Machine-learning estimates, not calculations

Hf3Te2(001) [I4/mmm] with a Nb3Al2C(100) [P4132] overlayer / surrogate r2SCAN+rVV10 / work of separation per unit area 1.3 J/m2
SrIn2P2(0001) [P63/mmc] with a ScTe(10-10) [P63/mmc] overlayer / surrogate r2SCAN+rVV10 (remark: this method failed a lab check: work of separation) / work of separation per unit area 0.9 J/m2
Rh(100) [Fm-3m] with a W2B(001) [I4/mcm] overlayer / surrogate r2SCAN+rVV10 / work of separation per unit area 6.9 J/m2
R-3m Y2C(0001) on Fd-3m LaRu2(111) / surrogate r2SCAN+rVV10 / work of separation per unit area 1.7 J/m2
Hf(10-10) [P63/mmc] with a NdPt2(110) [Fd-3m] overlayer / surrogate r2SCAN+rVV10 / work of separation per unit area 4.1 J/m2
TaAs2(20-1) [C2/m] with a Nb4N5(100) [I4/m] overlayer / surrogate r2SCAN+rVV10 / work of separation per unit area 1.6 J/m2
AgScSe2(10-10) [P-3m1] with a RbSmS2(11-20) [R-3m] overlayer / surrogate r2SCAN+rVV10 / work of separation per unit area 0.7 J/m2
AuSn4(110) [Ccce] with a Pd3B(110) [Pnma] overlayer / surrogate r2SCAN+rVV10 / work of separation per unit area 2.5 J/m2
Fm-3m ThO2(110) on P-43m Cu3TaSe4(110) / surrogate r2SCAN+rVV10 / work of separation per unit area 0.9 J/m2
P63/mmc MnAs(10-11) on P6/mmm ScB2(11-20) / surrogate r2SCAN+rVV10 / work of separation per unit area 2.7 J/m2
IrO2(110) [P42/mnm] with a ZrIr3(100) [Pm-3m] overlayer / surrogate r2SCAN+rVV10 / work of separation per unit area 3.9 J/m2
GaP(100) [F-43m] with a CuScO2(11-20) [P63/mmc] overlayer / surrogate r2SCAN+rVV10 / work of separation per unit area 1.4 J/m2